compound, space group, method, interband contribution to ε2 at 0.75 eV
CaIn4Ni, "Pmma, orthorhombic", ML-r²SCAN, 38.3